{"compound": "Nd12Te26Pb21Se13", "space_group": "P2_1", "method": "ML-r²SCAN shifted to the HSE06 gap + spin-orbit coupling", "birefringence at long wavelengths": 0.178}
{"compound": "film of Ag(111) on YGaO3(001) (Pnma)", "method": "ML-r²SCAN+rVV10", "shortest distance across [Å]": 2.34}